Machine-learning estimates for known or invented materials

Interstitial Na diffusion in antifluorite Na2O (ion charge: 1, path: the easiest) was studied in ML-HSE06 on a learned potential's paths, where its migration barrier Em equals 0.36 eV.

Within ML-HSE06 on a learned potential's paths, Sb migration by the vacancy mechanism in LaMoSbO6 (space group P21/c) (charge: 3, path: the easiest) is found to have a migration barrier Em of 1.57 eV.

Within ML-r²SCAN on a learned potential's paths, migration of the La vacancy in double perovskite La2NiTiO6 (ion charge: 2, path: the easiest) is found to have a migration barrier Em of 3.20 eV.

Within ML-r²SCAN on a learned potential's paths, migration of the Ca vacancy in CaNb2O6 (space group Pnma, orthorhombic) (ion charge: 2, path: the easiest) is found to have a migration barrier Em of 2.97 eV.

Within ML-HSE06 on a learned potential's paths, Zn migration by the vacancy mechanism in Ba2ZnO3 (space group C2/c) (charge: 2, path: the easiest) is found to have a migration barrier Em of 3.33 eV.

Within ML-r²SCAN on a learned potential's paths, migration of the Pd vacancy in Ba2PdZnO2Se2 (space group Amm2, orthorhombic) (path: the easiest) is found to have a migration barrier Em of 1.12 eV.

Interstitial P diffusion in Na5SrNbP4 (space group Cc, monoclinic) (path: the easiest) was studied in ML-HSE06 on a learned potential's paths, where its migration barrier Em equals 0.78 eV.

K migration by the vacancy mechanism in KAgS2 (space group P-4m2) (charge: 1, path: the easiest) was studied in ML-r²SCAN on a learned potential's paths, where its migration barrier Em equals 0.48 eV.

Within ML-r²SCAN on a learned potential's paths, migration of the Th vacancy in MnTh (space group Cmcm, orthorhombic) (path: the easiest) is found to have a migration barrier Em of 0.73 eV.

Within ML-r²SCAN on a learned potential's paths, migration of the B vacancy in NdRh2B2 (space group I4/mmm, tetragonal) (path: the easiest) is found to have a migration barrier Em of 3.53 eV.

Migration of the Mg vacancy in ScMgIrSn (space group P-3, trigonal) (ion charge: 1, path: the easiest) was studied in ML-r²SCAN+rVV10 on a learned potential's paths, where its migration barrier Em equals 0.98 eV.

Interstitial Cd diffusion in Cd4OSe3 (space group P-43m, cubic) (ion charge: 2, path: the easiest) was studied in ML-HSE06 on a learned potential's paths, where its migration barrier Em equals 0.49 eV.

Within ML-HSE06 on a learned potential's paths, migration of the Fe vacancy in FeTe6O13 (space group P-1, triclinic) (ion charge: 2, path: the easiest) is found to have a migration barrier Em of 1.58 eV.

Co migration by the vacancy mechanism in Ca3Co20B6 (space group Fm-3m) (path: the easiest) was studied in ML-r²SCAN on a learned potential's paths, where its migration barrier Em equals 1.49 eV.

Te migration by the vacancy mechanism in SrTe (space group Pnma) (charge: -2, path: the easiest) was studied in ML-HSE06 on a learned potential's paths, where its migration barrier Em equals 1.37 eV.

Within ML-HSE06 on a learned potential's paths, Li migration by the interstitial mechanism in Li2CdSiO2S2 (space group C2) (charge: 1, path: the easiest) is found to have a migration barrier Em of 0.42 eV.